Estimated by a model fitted to DFT

## Im-3m Li(111) on P6/mmm TaB2(10-11)
estimated r²SCAN+rVV10 results
W_sep: 2.24 J m-2

## Hf(0001)/diamond-type C(111) stack
estimated r²SCAN+rVV10 results
remark: this method failed its lab check
W_sep: 3.1 J m-2

## R-3m PtCoO2(01-12) on Pnma Pt2Ge3(201)
estimated r²SCAN+rVV10 results
W_sep: 1.99 J m-2

## P4/mmm MnGa(001) on Fm-3m KCl(100)
estimated r²SCAN+rVV10 results
remark: this method failed a lab check: work of separation
W_sep: 0.35 J m-2